Surrogate-model predictions

Formula & Symmetry & System & Method & Result \\
\hline
c-In₂O₃ & - & Sb_{In}-Mo_{In} complex & estimated DFT-HSE06 & E_bind (energy cost of separating the pair) for EF at midgap -1.57 eV \\
ZnGaInO₄ & P2/m, no. 10 & Hᵢ-Zr_{Ga} complex, ordered alloy phase & surrogate DFT-HSE06 & E_bind (energy cost of separating the pair) for Zr_{Ga}• + Hᵢ• -> (Zr_{Ga}-Hᵢ)•• -0.16 eV \\